Crystal & Symmetry & System & Method & Remark & Ionization potential [eV] \\
\hline
Nd$_3$Si$_2$S$_8$Cl(0 0 1) slab & C2/c & from the bulk band edges & ML-hybrid DFT (HSE06) & 4f levels left out & 6.90 \\
C$_{18}$H$_{15}$NO$_3$(1 1 $\bar{2}$) slab & P$\bar{1}$ & from the bulk band edges & ML-hybrid DFT (HSE06) & - & 5.98 \\
P$_2$S$_3$ (diphosphorus trisulfide) & P$\bar{1}$ & (0 2 1) facet, from the bulk band edges & ML-hybrid DFT (HSE06) & - & 6.54 \\
CaYCuSe$_2$S(1 0 0) slab & Cmcm & from the bulk band edges & ML-hybrid DFT (HSE06) & - & 5.16 \\
MgGe(AlO$_3$)$_2$(10$\bar{1}$4) slab & R$\bar{3}$ & from the bulk band edges & ML-hybrid DFT (HSE06) & - & 8.97 \\
GeSi3C4 & P63mc & (21-30) surface, from the bulk band edges & ML-hybrid DFT (HSE06) & - & 6.24 \\
Hf29TiO32N18 & Cm & (11-1) surface, from the bulk band edges & ML-hybrid DFT (HSE06) & - & 4.25 \\
Cu$_2$FeGeS$_4$(1 2 0) slab & Pmn2$_1$ & from the bulk band edges & ML-hybrid DFT (HSE06) & - & 5.97 \\
BiPaO4 & Pnna & (100) surface, from the bulk band edges & ML-hybrid DFT (HSE06) & - & 6.73 \\
TaAl$_{13}$PtO$_{23}$(1 0 0) slab & P4$_2$nm & from the bulk band edges & ML-hybrid DFT (HSE06) & - & 6.09 \\
ordered Ti$_{0.125}$Hf$_{0.875}$O$_2$(0 0 1) slab & Immm & from the bulk band edges & ML-DFT (r2SCAN) & - & 7.24 \\
HoVO4 & I41/a & (001) surface, from the bulk band edges & ML-DFT (r2SCAN) & 4f levels left out & 7.70 \\
Na$_4$Ca$_2$GeSe$_2$(0001) slab & P$\bar{3}$m1 & from the bulk band edges & ML-hybrid DFT (HSE06) & - & 2.36 \\
KNa$_{10}$Al$_{11}$O$_{22}$(1 1 1) slab & Cm & from the bulk band edges & ML-hybrid DFT (HSE06) & - & 5.82 \\
CuMnF$_6$(2 1 $\bar{1}$) slab & P$\bar{1}$ & from the bulk band edges & ML-hybrid DFT (HSE06) & - & 10.06 \\
Cs$_3$BAs$_2$(1 1 $\bar{1}$) slab & C2/c & from the bulk band edges & ML-hybrid DFT (HSE06) & - & 2.98 \\
MnCN2 & R-3m & (01-12) surface, from the bulk band edges & ML-hybrid DFT (HSE06) & - & 5.38 \\
MgScReN$_4$(0 1 0) slab & Imma & from the bulk band edges & ML-hybrid DFT (HSE06) & - & 5.63 \\
LiPO3 & R-3c & (11-20) surface, from the bulk band edges & ML-DFT (r2SCAN) & - & 8.62 \\
MgO (magnesium monoxide) & P6$_3$mc & (11$\bar{2}$0) facet, from the bulk band edges & ML-DFT (r2SCAN) & - & 5.97 \\
ZnTaAsO$_6$(0001) slab & P312 & from the bulk band edges & ML-hybrid DFT (HSE06) & - & 8.29 \\
AgZn2GaSe4 & I-42m & (101) surface, from the bulk band edges & ML-r²SCAN+rVV10 & - & 5.71 \\
Ca$_4$La$_7$NdTi$_4$O$_{24}$(0 1 5) slab & Pmma & from the bulk band edges & ML-hybrid DFT (HSE06) & 4f levels left out & 6.33 \\
Al$_2$S$_3$ (dialuminum trisulfide) & P$\bar{3}$1c & (2$\bar{1}$$\bar{1}$4) facet, from the bulk band edges & ML-DFT (r2SCAN) & - & 6.59 \\